Estimates, from a fitted model

Table. ML-estimated static relative permittivity.
EuGeSO<sub>5</sub> is 9.7
Al<sub>0.89</sub>Ga<sub>0.11</sub>N is 9.3
Bi<sub>5</sub>Sc<sub>3</sub>O<sub>12</sub> is 39.0
PrHP<sub>4</sub>O<sub>12</sub> is 6.6
InHoO<sub>3</sub> is 12.3
MnNdCaN<sub>4</sub> is 19.8
HgCd<sub>2</sub>Te<sub>3</sub> is 13.1
Sr2GdTaS6 is 28.9
SClF<sub>7</sub> is 3.86
KTa0.999P0.001O3 (Pm-3m) is 510
scandium tantalate (ScTaO<sub>4</sub>) (C2/c) is 22.1
CsLaCdS3 is 11.4
Ta<sub>2</sub>CaZrO<sub>8</sub> is 27.9
Ho2TiFeO6 is 22.4
Na3BiTe3 (R3m) is 17.9
NbLiHgO<sub>4</sub> is 15.5
ZnAs<sub>0.01</sub>S<sub>1.99</sub>O<sub>7</sub> (P-1) is 6.2
Cs<sub>2</sub>Zn(H<sub>2</sub>P<sub>2</sub>O<sub>7</sub>)<sub>2</sub>·2H<sub>2</sub>O is 5.6
KNdTi<sub>2</sub>O<sub>6</sub> is 155
MoIn<sub>3</sub>V<sub>3</sub>O<sub>15</sub> is 15.6
HfKSN is 18.6
strontium hydroxychloride (Sr(OH)Cl) is 7.4
YAsH<sub>2</sub>O<sub>5</sub> is 9.6
FeIrO<sub>3</sub> (R-3) is 17.3
NbEuCO<sub>6</sub> is 15.6
IrV<sub>7</sub>O<sub>19</sub> is 13.9
ErP<sub>4</sub>HS<sub>12</sub> is 7.2
BeCeN<sub>2</sub> is 25.7
La<sub>2</sub>Al<sub>2</sub>BaS<sub>7</sub> (R32) is 15.9
TaTiTbS<sub>6</sub> is 39.8
CuBa<sub>2</sub>S<sub>3</sub> is 12.6
Na4Cd2Ge3O10 is 7.3